# Neural-network predictions (not first-principles results)

| crystal | symmetry | system | method | result |
|---|---|---|---|---|
| orthorhombic perovskite ScYO3 | - | - | ML-DFT (r2SCAN) | band gap pressure coefficient 11 meV/GPa |
| MoV2Sr3SeI4Br2 | P-1, triclinic | - | ML-r²SCAN+U+rVV10 | maximum spin moment within an atomic sphere 2.45 μ_B |
| YGeNbO6 | P42nm | at 300 K | ML-DFT (r2SCAN) | heat-capacity-weighted anharmonic linewidth-to-frequency ratio in percent 2.73 |
| Tl4GeS4 | Cc, monoclinic | - | ML-r²SCAN and r²SCAN+rVV10 | birefringence magnitude 0.118 |
| CaAsH | P2_1/m, monoclinic | - | ML-r²SCAN shifted to the HSE06 gap | estimated absorption threshold measured from the band-gap energy 0.801 eV |
| Cu3Ge2As | P212121 | - | ML-r²SCAN+rVV10 | density 7.32 g/cm3 |
| Li2SrBaP2 | P-3m1, trigonal | - | ML-r²SCAN and r²SCAN+rVV10 | electronic contribution to the polarizability 22.6 Å³ per formula unit |
| CoFe7Ge2SO17 | I222, orthorhombic | - | ML-r²SCAN+U | gap to the next-higher conduction band in the same spin channel 0.05 eV |